Rough figures, taken from calculations and perturbed at random.

The ΔE_c (CdSe0.1875Te0.8125 relative to Hg0.5625Cd0.3125Mg0.125Te) obtained with approximate HSE06 + spin-orbit coupling for the junction between Hg0.5625Cd0.3125Mg0.125Te and CdSe1−xTex (x = 0.8125) (substrate: CdTe(001)) is about 0.2 eV.
For the Cr impurity in Cu at T = 800 K, we find the approximate r2SCAN free energy of grain boundary segregation to be about -0.24 eV.
The approximate HSE06 result for the E(solute at interface) − E(solute in bulk In0.5Ga0.5As) of Ga- or In-site Ge at the In0.5Ga0.5As-on-InP(001) interface (impurity sheet density 1.43×10¹⁴ cm⁻²) is about -0.01 eV.
Approximate r²SCAN+rVV10 with HSE06 band edges Schottky barrier Φ_n for BaZnOS(010) (Cmcm) covered by Nb5B6(010) (Cmmm) (remark: this method failed a lab check: a barrier's change between two metals on one substrate): 0.38 eV.
When Mg on Al's site next to interstitial H in wurtzite AlN (P63mc) is treated with approximate PBE0, the binding energy (energy cost of separating the pair) for Mg_Al× + H_i• → (Mg_Al-H_i)• is about 0.8 eV.
For reference, the approximate HSE06 metastable (2-/3-) triple acceptor level below the conduction band for a complex of a hafnium vacancy defect and a sulfur atom occupying an oxygen lattice site (Vac_Hf–S_O) in monoclinic hafnium oxide (remark: S_O–v_Hf can rearrange into a lower defect) is about 1.9 eV.
Approximate HSE06 | interstitial carbon (C_i) diffusion in tetragonal germanium dioxide (P42/mnm, No. 136, rutile, +2 charge state) | migration barrier for 3D percolation | about 3.16 eV
Going by approximate r2SCAN, the energy on the substitutional site in the interior of Ge relative to the main interface site for N incorporated on Ge or Si sites at the boundary between the Ge layer and the underlying Si(111) (impurity sheet density 1.95×10¹⁴ cm⁻²) (remark: another sort of site lies lower) should be 0.60 eV.
